Machine-learning estimates, not calculations

| compound | space group | case | method | remark | result |
|---|---|---|---|---|---|
| β-Ga2O3 | - | complex of In replacing a Ga atom and Y replacing a Ga atom | ML-HSE06 | - | neutral-state association energy -0.02 eV |
| diamond cubic Si | Fd-3m | interstitial carbon beside substitutional phosphorus on the silicon sublattice | ML-HSE06 | - | fixed-charge binding energy for P_Si(+1) + C_i(0) → P_Si–C_i(+1) 0.42 eV |
| zinc-blende InP | - | Al on In's site next to Al on In's site | surrogate HSE06 | - | charge-neutral pair binding energy -0.1 eV |
| zinc-blende GaAs | - | single Nb atom replacing Ga next to Sr substituting for Ga | ML-HSE06 | shallow levels aren't counted | (0/-1) level measured from the valence band maximum 1.02 eV |
| monoclinic HfO2 | - | Fe at an interstitial site as a nearest neighbour of Si at a site normally held by O | ML-HSE06 | shallow levels aren't counted | -1/-2 charge-state transition energy above the VBM 4.38 eV |
| wurtzite GaN | - | complex of the W-on-Ga substitution and the F_N substitutional defect at nearest-neighbour separation | ML-HSE06 | - | fixed-charge binding energy for F_N(0) + W_Ga(+1) → F_N–W_Ga(+1) 1.05 eV |
| 4H-SiC | - | phosphorus in place of one carbon atom next to a vacancy on the silicon site | surrogate HSE06 | shallow levels aren't counted | thermodynamic charge transition level (0/-1) from the valence band 1.74 eV |
| wurtzite ZnO | - | Cr(i) with charge +1 | ML-estimated r2SCAN | - | activation energy for migration 0.67 eV |
| zinc-blende ZnS | - | Ni_Zn-Sb_Zn pair | estimated HSE06 | - | binding energy (positive if they attract) (Ni_Zn(-1) + Sb_Zn(0) → Ni_Zn–Sb_Zn(-1)) 0.47 eV |
| bulk hexagonal BN | - | H atom at an interstitial site beside In at a B site | ML-estimated HSE06 | - | reaction energy gain for In_B(0) + H_i(+1) → In_B–H_i(+1) 1.3 eV |
| zinc-blende AlAs | F-43m | Te_As substitution beside Na at an Al site | estimated HSE06 | shallow levels aren't counted | energy of the 0/-1 transition above the valence band top 0.44 eV |
| GeO2 | - | Ca_i carrying total charge +2, rutile | ML-predicted HSE06 | - | long-range migration barrier 0.43 eV |